Machine-learning estimates, not calculations

monoclinic HfO2, complex formed by silicon at the hafnium position and sodium at the hafnium position | surrogate HSE06 hybrid DFT (remark: shallow levels aren't counted) | (+/0) charge transition level above the VBM 0.69 eV